Estimates for ideal, clean interfaces

Compound, Method, Ideal work of separation (W_sep) [J m⁻²]
Ba4Sb2O(001) on top of 4H SiC(11-20), ML-r2SCAN+rVV10, 1.2
Cmcm ScGe(010) on Pm-3m RuAl(100), ML-r2SCAN+rVV10, 4.19